Predictions of a model fitted to DFT (not simulated directly):

We ran ML-HSE06 on a Li(Sr) center in InO6RhSr3 in R-3c, No. 167 (remark: further charges may be stable) and found that its acceptor level (0/-1) above Ev is 0.62 eV.